Rough figures, taken from calculations and perturbed at random.

Within the approximate r2SCAN meta-GGA approximation, the (+/2+) double donor level above the valence band for W(In) in monoclinic InGaZnO₄ (P2/m, No. 10, ordered alloy) takes the value about 1.51 eV.
Evaluating the (2-/-) double acceptor level above the valence band for a C(N)-Hf(Si) pair in β-Si₃N₄ (P6₃/m, No. 176) (remark: some electrons of C_N–Hf_Si(-2) may be the host's own) with approximate HSE06 hybrid DFT gives 5.3 eV.
For the (0/2+) transition level above the valence band for a P(Ge)-Fᵢ pair in zinc-blende Si₀.₅Ge₀.₅ (ordered alloy) (remark: P_Ge–F_i(+2) can rearrange into a lower defect; at or just beyond a band edge in HSE06), the approximate HSE06 hybrid DFT value is about -0.31 eV.
For reference, the approximate r2SCAN meta-GGA (-/0) acceptor level above the valence band for an O(N)-Si(N) pair in beta-Si₃N₄ is 3.5 eV.
Going by approximate PBE0, the (2+/3+) triple donor level above the valence band for Ti on Hf's site next to interstitial N in monoclinic HfO2 (P21/c) (remark: Ti_Hf–N_i can rearrange into a lower defect) should be about 1.8 eV.
Note on an Al(Si)-B(Si) pair in sinoite (Si₂N₂O): (0/+) donor level above the valence band with approximate HSE06 hybrid DFT is about 0.41 eV.
The predicted (3-/2-) triple acceptor level above the valence band for a B(Al)-V(Al) pair in wurtzite AlN (P6₃mc, No. 186) (remark: B_Al–v_Al can rearrange into a lower defect), using approximate r2SCAN meta-GGA, is about 2.33 eV.
For the (2-/-) double acceptor level above the valence band for a Sc(Hf)-Fᵢ pair in m-HfO₂ (remark: the host may rearrange around Sc_Hf–F_i(-1); Sc_Hf–F_i can rearrange into a lower defect), the approximate r2SCAN meta-GGA value is 1.08 eV.
With exchange and correlation described by approximate r2SCAN meta-GGA, the (0/2+) transition level above the valence band for a Mg(Hf)-N(O) pair in polar orthorhombic HfO₂ (Pca2₁, No. 29) (remark: the host may rearrange around Mg_Hf–N_O(0)) is 1.31 eV.
With exchange and correlation described by approximate r2SCAN meta-GGA, the (2+/3+) triple donor level above the valence band for a C(Al)-F(O) pair in α-Al₂O₃ (remark: C_Al–F_O can rearrange into a lower defect) is -0.19 eV.
For an Y(Hf)-Y(Hf) pair in tetragonal HfSiO₄ (I4₁/amd, No. 141), we find the approximate HSE06 hybrid DFT (2-/-) double acceptor level above the valence band to be about 1.04 eV.
With approximate HSE06 hybrid DFT, the (5-/3-) transition level above the valence band for a Sr(Hf)-Ta(Hf) pair in monoclinic ordered Hf₀.₅Zr₀.₅O₂ (Pc, No. 7, ordered alloy) (remark: some electrons of Sr_Hf–Ta_Hf(-5) may be the host's own; Sr_Hf–Ta_Hf(-5) may not be converged) is 5.56 eV.
Estimated (2-/-) double acceptor level above the valence band for Mg on Hf's site next to interstitial Li in monoclinic HfO2 (P21/c) (remark: at or just beyond a band edge in HSE06) (approximate r2SCAN meta-GGA): about 4.81 eV.
If you need the (-/0) acceptor level above the valence band for N(O) in θ-Al₂O₃ (C2/m, No. 12), approximate PBE0 gives about 3.1 eV.
Note that the approximate r2SCAN meta-GGA (4-/2-) transition level above the valence band for a Nᵢ-Nᵢ pair in m-HfO₂ (remark: the host may rearrange around N_i–N_i(-4); N_i–N_i(-4) may not be converged) is about 2.83 eV.
As for a Si(Hf)-V(Hf) pair in zircon-type HfSiO₄, the (2-/-) double acceptor level above the valence band with approximate PBE0 comes out at about 2.32 eV.
With approximate PBE0, the (0/2+) transition level above the valence band for a F(O)-Si(Ga) pair in β-Ga₂O₃ (C2/m, No. 12) (remark: F_O–Si_Ga(0) has rearranged away from the named sites; at or just beyond a band edge in HSE06) is 5.13 eV.
For an Y(Zr)-V(O) pair in monoclinic ZrO₂, the (0/+) donor level above the valence band expected from approximate HSE06 hybrid DFT is about 4.0 eV.
